Estimates, from a fitted model

Columns: ML-estimated static dielectric constant ε(0); ML-estimated band gap [eV]
Sr3LaTa3S12, 28.7, 1.6
TmNi3ClO4, 10.7, 2.9
NaSb0.4Ta0.6O3, 31.0, 3.7
Y3ClO4, 11.2, 5.8
RbAs2H5O6, 5.9, 5.3
La4Nd2SO12, 17.9, 5.0
Pmn21 Zn2GaSbN4, 10.5, 2.0
SrSn(SiO3)3, 7.3, 6.0